Rough figures, taken from calculations and perturbed at random

crystal  space group  case  method  remark  result
wurtzite GaN  P63mc  Mn on Ga's site next to Si on Ga's site  approximate HSE06  -  E_CBM - E(+1/0) 1.73 eV
c-boron nitride  -  S-vacancy pair (S_N–V_B)  approximate HSE06  S_N–v_B(0) has rearranged away from the named sites  E_CBM - E(0/−1) 4.04 eV
4H-silicon carbide  -  carbon–silicon divacancy (V_C–V_Si)  approximate HSE06  -  E_CBM - E(+1/0) 2.06 eV
C  Fd-3m  Ge on C's site next to Mg on C's site  approximate HSE06  -  E_CBM - E(+1/0) 4.73 eV
wurtzite aluminum nitride  -  O-Sc pair (O_N–Sc_Al)  approximate HSE06  -  E_CBM - E(0/−1) 0.59 eV
m-zirconia  -  N-Si pair (N_O–Si_Zr)  approximate HSE06  -  E_CBM - E(+3/+2) 3.05 eV
monoclinic ordered Hf0.5Zr0.5O2  Pc, No. 7  Al-Ti pair (Al_Hf–Ti_Hf), compositionally ordered alloy  approximate HSE06  Al_Hf–Ti_Hf can rearrange into a lower defect  E_CBM - E(−1/−2) 1.16 eV
monoclinic hafnium oxide  P21/c, No. 14  F-Nb pair (F_O–Nb_Hf)  approximate HSE06  -  E_CBM - E(+2/+1) 2.34 eV
beta-Ga2O3  C2/m  Ca on Ga's site next to Ge on Ga's site  approximate HSE06  -  E_CBM - E(+1/0) 3.83 eV
cubic yttrium oxide  Ia-3, No. 206  Ca-Ge pair (Ca_Y–Ge_Y)  approximate HSE06  -  E_CBM - E(0/−2) 2.02 eV
monoclinic IGZO  P2/m, No. 10  Sn-vacancy pair (Sn_In–V_In), compositionally ordered alloy  approximate HSE06  Sn_In–v_In(+2) can rearrange into a lower defect; the host may rearrange around Sn_In–v_In(+2); a lower state of Sn_In–v_In(+2) may be missing; the host may rearrange around Sn_In–v_In(+1)  E_CBM - E(+2/+1) 2.87 eV
α-alumina  -  C-F pair (C_O–F_O)  approximate HSE06  C_O–F_O(-1) has rearranged away from the named sites  E_CBM - E(0/−1) 3.64 eV
c-indium oxide  -  Ti-vacancy pair (Ti_In–V_In)  approximate HSE06  the host may rearrange around Ti_In–v_In(+2); the host may rearrange around Ti_In–v_In(+1)  E_CBM - E(+2/+1) 2.11 eV
α-quartz SiO2  P3221  B on Si's site next to interstitial F  approximate HSE06  B_Si–F_i(-2) is lower with its parts further apart; B_Si–F_i can rearrange into a lower defect  E_CBM - E(−1/−2) 2.99 eV
rutile TiO2  P42/mnm  vacancy of Ti next to interstitial H  approximate HSE06  sensitive to the host's soft mode; the host may rearrange around v_Ti–H_i(+1)  E_CBM - E(+1/−3) 2.44 eV